ordered Mg0.5Zn0.5Se [#8] was studied in ML-r2SCAN+rVV10, where its first-order pressure coefficient of the electronic gap equals 76 meV/GPa.
Within ML-r2SCAN+rVV10, C16H24I2N2O4 [#35] is found to have a first-order pressure coefficient of the electronic gap of -96 meV/GPa.
La2Co2NiSeO6 [#164] was studied in ML-r2SCAN+U, where its first-order pressure coefficient of the electronic gap equals 0 meV/GPa.
MnTiV4O12 [C2] was studied in ML-r2SCAN+U, where its first-order pressure coefficient of the electronic gap equals -19 meV/GPa.